Surrogate-model predictions

formula	theory	remark	result
Fm3̄m ThN(100)/Fm3̄m LiF(100) interface	ML-r2SCAN+rVV10	this method failed a lab check: work of separation	work per unit area to separate the interface into two free surfaces 0.73 J/m^2
P63/mmc Cr2AlC(0001) on F-43m AlSb(111)B	ML-r2SCAN+rVV10	this method failed a lab check: work of separation	work per unit area to separate the interface into two free surfaces 3.41 J/m^2
Fd3̄m NdMg₂(111)/R3̄m Y₂C(0001) interface	ML-r2SCAN+rVV10	-	work per unit area to separate the interface into two free surfaces 1.8 J/m^2
P6₃/mcm Hf₅Si₃(0001)/Pnnm Bi₂O₂S(021) interface	ML-r2SCAN+rVV10	this method failed a lab check: work of separation	work per unit area to separate the interface into two free surfaces 2.63 J/m^2
TiSi(110)/Sb(0001) interface	ML-r2SCAN+rVV10	this method has passed no lab check, and failed one on pairs that react	reversible work per unit area to separate the interface into two free surfaces 0.94 J/m^2
Cmc21 MoP2(010) on P42/mnm RuIn3(001)	ML-r2SCAN+rVV10	this method failed a lab check: work of separation	work per unit area to separate the interface into two free surfaces 1.62 J/m^2
P-3m1 Ti2O(01-11) on Fm-3m Rh2P(100)	ML-r2SCAN+rVV10	-	work per unit area to separate the interface into two free surfaces 4.64 J/m^2
Pm3̄m TiIr₃(111)/I4/mmm Gd₂BiO₂(001) interface	ML-r2SCAN+rVV10	-	work per unit area to separate the interface into two free surfaces 3.4 J/m^2
R3̄m PdCoO₂(011̄2)/P4̄m2 HgCdTe₂(100) [zincblende (110)] interface	ML-r2SCAN+rVV10	this method failed a lab check: work of separation	work per unit area to separate the interface into two free surfaces 0.7 J/m^2
Pm3̄m ScPt₃(111)/Fm3̄m NdS(100) interface	ML-r2SCAN+rVV10	-	work per unit area to separate the interface into two free surfaces 2.26 J/m^2
P4̄m2 AlInAs₂(100) [zincblende (110)]/P2₁/c HfO₂(111) interface	ML-r2SCAN+rVV10	-	work per unit area to separate the interface into two free surfaces 1.26 J/m^2
Pm3̄n Nb₃Au(110)/Pnma Pt₃Ge₂(100) interface	ML-r2SCAN+rVV10	-	work per unit area to separate the interface into two free surfaces 4.5 J/m^2
Fm3̄m Cu(111)/I4/mmm TaNi₂(001) interface	ML-r2SCAN+rVV10	-	work per unit area to separate the interface into two free surfaces 3.87 J/m^2
I4/m Zr₅Te₄(110)/Fm3̄m Rh(110) interface	ML-r2SCAN+rVV10	-	work per unit area to separate the interface into two free surfaces 2.79 J/m^2
I4/m Ba2CaWO6(101) on Pna21 ZnCl2(110)	ML-r2SCAN+rVV10	-	work per unit area to separate the interface into two free surfaces 0.48 J/m^2
Fddd TiSi₂(001)/C2/c Ta₂O₅(100) interface	ML-r2SCAN+rVV10	this method failed a lab check: work of separation	work per unit area to separate the interface into two free surfaces 1.44 J/m^2
C2/m CuAl(001)/Pa3̄ PtP₂(100) interface	ML-r2SCAN+rVV10	this method failed a lab check: work of separation	work per unit area to separate the interface into two free surfaces 2.46 J/m^2
P6₃/mmc Ru(0001)/Fm3̄m Cu(100) interface	ML-r2SCAN+rVV10	-	work per unit area to separate the interface into two free surfaces 3.93 J/m^2
I4/mmm TiAl₃(101)/P3₂21 SiO₂(011̄1) interface	ML-r2SCAN+rVV10	this method failed a lab check: work of separation	work per unit area to separate the interface into two free surfaces 2.08 J/m^2
Pnma ZrGe(010)/Pm3̄m HoHg(100) interface	ML-r2SCAN+rVV10	-	work per unit area to separate the interface into two free surfaces 2.76 J/m^2
Pm-3m Ti3AlN(100) on P63/mmc C(0001)	ML-r2SCAN+rVV10	-	work per unit area to separate the interface into two free surfaces 0.86 J/m^2
Fm3̄m Co(111)/R3m Sb₂TeSe₂(0001) interface	ML-r2SCAN+rVV10	this method failed a lab check: work of separation	work per unit area to separate the interface into two free surfaces 1.2 J/m^2
Pm3̄m TbZn(110)/Pm3̄m ZrRh₃(110) interface	ML-r2SCAN+rVV10	-	work per unit area to separate the interface into two free surfaces 4 J/m^2
Fm3̄m Th(111)/P2₁3 CoSi(111) interface	ML-r2SCAN+rVV10	-	work per unit area to separate the interface into two free surfaces 4.25 J/m^2